Estimates from a network trained on simulations (not first-principles results)

ML-r2SCAN meta-GGA gives KMnCrS3 (P21/m) a cohesive energy of 3.93 eV per atom.

ML-r2SCAN meta-GGA gives YTaPd (P-62m) a cohesive energy of 5.66 eV per atom.

ML-r2SCAN meta-GGA predicts that Sr3ScAlIn (I4/mmm) has a cohesive energy of 2.77 eV per atom.

ML-r2SCAN+rVV10 gives Zr3Pd3Ru10 (C2/m) a cohesive energy of 6.31 eV per atom.

ML-r2SCAN meta-GGA gives Zr6RuBi2 (P-62m) a cohesive energy of 5.45 eV per atom.

ML-r2SCAN+rVV10 gives Ta2NTe2 (R-3m) a cohesive energy of 5.98 eV per atom.

ML-r2SCAN meta-GGA predicts that Na6Ti21Ni5Se44 (P4mm) has a cohesive energy of 4.38 eV per atom.

ML-r2SCAN meta-GGA predicts that CoNiPd (Amm2) has a cohesive energy of 4.45 eV per atom.

ML-r2SCAN meta-GGA gives pyrochlore Y2Pt2O7 a cohesive energy of 5.83 eV per atom.

ML-r2SCAN+rVV10 gives Zr4As8S11O11F12 (P21/m) a cohesive energy of 4.66 eV per atom.

ML-r2SCAN meta-GGA predicts that Mg2Zn2RuMo5P10 (Cm) has a cohesive energy of 4.32 eV per atom.

ML-r2SCAN meta-GGA gives SnMn4O8 (C2/m) a cohesive energy of 4.96 eV per atom.

ML-r2SCAN meta-GGA predicts that Ag3NpN4 (I4/mmm) has a cohesive energy of 3.96 eV per atom.

ML-r2SCAN meta-GGA gives Sm2AlHf2As3 (Pmma) a cohesive energy of 5.28 eV per atom.

ML-r2SCAN meta-GGA gives HfPtCuY (F-43m) a cohesive energy of 5.74 eV per atom.

ML-r2SCAN meta-GGA gives Mn3InSb5 (P6/mmm) a cohesive energy of 2.79 eV per atom.

ML-r2SCAN meta-GGA predicts that Sc6Ge2AsS3 (C2/m) has a cohesive energy of 5.28 eV per atom.

ML-r2SCAN+rVV10 predicts that PbBa4O5 (I4/m) has a cohesive energy of 5.18 eV per atom.

ML-r2SCAN meta-GGA gives Cr4W3Pt (P4/mmm) a cohesive energy of 5.41 eV per atom.

ML-r2SCAN meta-GGA gives Nb12In8GaSi4SnC7 (Amm2) a cohesive energy of 5.73 eV per atom.

ML-r2SCAN meta-GGA predicts that CaNi5B2 (Immm) has a cohesive energy of 4.97 eV per atom.

ML-r2SCAN meta-GGA gives Ta3MoSe2 (P4mm) a cohesive energy of 6.32 eV per atom.

ML-r2SCAN meta-GGA predicts that NaUTa3O11 (P21/c) has a cohesive energy of 6.93 eV per atom.

ML-r2SCAN meta-GGA predicts that Hf8Zn8FeW (I4/mmm) has a cohesive energy of 4.38 eV per atom.